Machine-learning estimates, not calculations

1. diamond cubic Si, Sr–P complex (Sr_Si–P_Si): ML-HSE06 pair binding energy (P_Si[+] + Sr_Si[0] ⇌ (P_Si-Sr_Si)[+], energy released on pairing) 1.04 eV